{"compound": "PtNiGd2S6", "space_group": "P3", "system": "(11-20) surface", "method": "ML-r²SCAN", "ionization energy [eV]": 5.59}
{"compound": "AlGaK2Se4", "space_group": "C2/c", "system": "(110) surface", "method": "ML-r²SCAN", "ionization energy [eV]": 4.62}
{"compound": "PbTlCl3", "space_group": "Pnma", "system": "(121) surface", "method": "ML-r²SCAN+rVV10", "ionization energy [eV]": 6.60}
{"compound": "TiSi2O6", "space_group": "C2", "system": "(001) surface", "method": "ML-r²SCAN+rVV10", "ionization energy [eV]": 8.69}
{"compound": "YSr3N3", "space_group": "Cmce", "system": "(100) surface", "method": "ML-r²SCAN+rVV10", "ionization energy [eV]": 2.12}
{"compound": "AgZn2BO4", "space_group": "Pmn21", "system": "(120) surface", "method": "ML-r²SCAN", "ionization energy [eV]": 5.64}
{"compound": "AgK4F5", "space_group": "Immm", "system": "(310) surface", "method": "ML-r²SCAN", "ionization energy [eV]": 4.22}
{"compound": "DyLaO2Cl2", "space_group": "P4/nmm", "system": "(110) surface", "method": "ML-r²SCAN+rVV10", "remark": "4f levels left out", "ionization energy [eV]": 6.61}
{"compound": "Rb2PdO3", "space_group": "Cmc21", "system": "(010) surface", "method": "ML-r²SCAN+rVV10", "ionization energy [eV]": 2.93}
{"compound": "Rb4Mg3H10", "space_group": "Cmce", "system": "(100) surface", "method": "ML-r²SCAN", "ionization energy [eV]": 4.27}
{"compound": "TlNa3Ga4S6", "space_group": "C2/m", "system": "(10-1) surface", "method": "ML-r²SCAN+rVV10", "ionization energy [eV]": 4.84}
{"compound": "PtSn6O8", "space_group": "P63mc", "system": "(10-10) surface", "method": "ML-r²SCAN", "ionization energy [eV]": 5.23}
{"compound": "Ge3As4", "space_group": "P-43m", "system": "(100) surface", "method": "ML-r²SCAN+rVV10", "ionization energy [eV]": 5.06}
{"compound": "BaK4Sb2", "space_group": "R-3m", "system": "(0001) surface", "method": "ML-r²SCAN+rVV10", "ionization energy [eV]": 2.35}
{"compound": "Ba3S5C", "space_group": "I4/mcm", "system": "(112) surface", "method": "ML-r²SCAN", "ionization energy [eV]": 3.98}
{"compound": "SnInSiN3", "space_group": "P21", "system": "(10-1) surface", "method": "ML-r²SCAN", "ionization energy [eV]": 4.76}
{"compound": "TiHfPb2O6", "space_group": "R3", "system": "(11-20) surface", "method": "ML-r²SCAN", "ionization energy [eV]": 5.98}
{"compound": "MnMg3Te4", "space_group": "P-3m1", "system": "(10-11) surface", "method": "ML-r²SCAN+rVV10", "ionization energy [eV]": 4.88}
{"compound": "PtGeSe", "space_group": "P213", "system": "(100) surface", "method": "ML-r²SCAN+rVV10", "ionization energy [eV]": 5.38}
{"compound": "Zr2ON2", "space_group": "Pnma", "system": "(110) surface", "method": "ML-GGA-PBEsol", "ionization energy [eV]": 5.53}
{"compound": "RbBiCl4", "space_group": "P-1", "system": "(112) surface", "method": "ML-r²SCAN+rVV10", "ionization energy [eV]": 7.22}
{"compound": "SbSI", "space_group": "Pnma", "system": "(101) surface", "method": "ML-r²SCAN+rVV10", "ionization energy [eV]": 6.08}
{"compound": "GeSe", "space_group": "Fm-3m", "system": "(111) surface", "method": "ML-r²SCAN+rVV10", "ionization energy [eV]": 4.42}
{"compound": "Mg4InGa7Te16", "space_group": "P1", "system": "(010) surface", "method": "ML-r²SCAN", "ionization energy [eV]": 5.52}